Estimates, from a fitted model

# ML-estimated ion-clamped dielectric constant; ML-estimated bulk modulus [GPa]; ML-estimated bandgap [electron volts]; ML-estimated volume per atom [Å³]; ML-estimated fusion temperature [K]
Zn2.7Mg0.3P2, 10.9 73 1.39 18.22 1400
InCl0.15H2.85, 4.14 16 3.99 14.20 370
KZnI3, 3.66 12 3.82 39.0 630
Ca4Ti3O10, 4.91 160 3.40 11.69 2100
Ca3Ta2CuO9, 4.29 140 2.78 11.97 2100
Re7TaO12, 10.0 250 0.67 11.20 1800
MnCr2SbIrSe8, 12.8 55 0.54 21.4 1200
KP3, 5.8 14 2.07 26.6 770
NAs0.98P0.02, 6.6 53 2.30 15.65 890
B0.56In0.03Ga0.3854Al0.0246N, 4.46 220 4.51 9.29 1700
Ga1.75La0.25O3, 3.77 180 4.65 11.17 1800
rubidium copper trifluoride (RbCuF3), 2.64 49 3.24 14.40 1100
As5Rh2F21, 2.53 15 3.09 14.86 460
MoSO5, 3.80 22 2.72 14.19 660
Mn2SiLi4O6, 2.94 90 4.70 10.19 1400
Al0.61In0.39N, 4.84 170 3.27 12.12 2100
Ca0.99Cd0.01O, 3.39 110 6.78 13.84 3000
YIO3, 4.10 79 3.19 15.83 1400
Hf3Cr2N3Cl9, 4.28 33 2.10 20.7 1100
Y0.08VBi0.92O4, 5.5 80 2.64 13.78 1200
Nd4Hg3O9, 4.55 100 3.02 16.25 1600
Fe0.64Cu0.36Cr2S4, 11.9 90 0.73 17.35 1500
CaO4Y2, 3.83 120 5.65 13.82 2400
magnesium germanium diphosphide (MgGeP2), 8.2 71 2.08 21.9 1300